compound & symmetry & case & method & remark & result \\
\hline
KTaO3/BaZrO3 on KNbO3(001) & - & - & an ML model of a dielectric-dependent hybrid + spin-orbit coupling & this method failed a lab check & valence-band offset (KTaO$_3$ minus BaZrO$_3$) 0.1 eV \\
PtSe$_2$ & R$\bar{3}$m & Se-site vacancy & ML-DD-RSH-CAM & further charges may be stable & acceptor ionization energy (-/0) 0.7 eV \\
CaPS$_3$ homobilayer & - & - & ML-r2SCAN+rVV10 & this method failed a lab check & work of separation W$_{sep}$ 0.20 J m-2 \\
Sr3Ca5Zn8O24 & Pmc21 & (010) surface & ML-r2SCAN+U & - & valence band maximum below the vacuum level 5.1 eV \\
SrCdF4 & I41/a & - & ML-r2SCAN & - & hole eff. mass 9 m_0 \\
CdBe2Se3 & Cmc21 & Yb on Cd's site, in the growth that favours it most & ML-r2SCAN+rVV10 with HSE06 band edges & further charges may be stable & formation energy ΔE$_f$ with the Fermi level at the center of the bandgap 1.0 eV \\
Fe$_3$Sr$_2$P$_4$ & Ibam & - & ML-r2SCAN & - & shear modulus G 39 GPa \\
platinum(111) (Fm$\bar{3}$m) contact on Ag$_2$GeS$_3$(100) (Cmc2$_1$) & - & - & ML-r2SCAN+rVV10 with HSE06 band edges & this method failed a lab check & barrier height Φ$_{Bn}$ 0.6 eV \\
LiK$_3$As$_2$O$_7$ & C222$_1$ & neutral K-site vacancy, K-rich & ML-r2SCAN & - & formation energy 5.4 eV \\
NpSb3O6 & R-3 & (10-11) surface, from the bulk band edges & ML-r2SCAN & - & valence band maximum below the vacuum level 4.3 eV \\
Fe$_4$Cr$_4$O$_3$F$_{17}$ & P2$_1$ & - & ML-r2SCAN+U & - & shear modulus G 52 GPa \\
PdGe on GaP(001) & - & - & ML-r2SCAN & - & interface energy 1.0 J m-2 \\